Estimates for ideal, clean interfaces

Fm-3m TbTe(100) on P63/mmc Re(10-11); ML-estimated r²SCAN+rVV10; W_sep 2.41 J/m^2
BeTe(100) deposited on GaAs(100); ML-estimated r²SCAN+rVV10; W_sep 1.46 J/m^2
PtSn2(111) deposited on VN(100); ML-estimated r²SCAN+rVV10; W_sep 0.91 J/m^2
LaRh(010) deposited on TiSi2(010) [Cmcm]; ML-estimated r²SCAN+rVV10; W_sep 2.39 J/m^2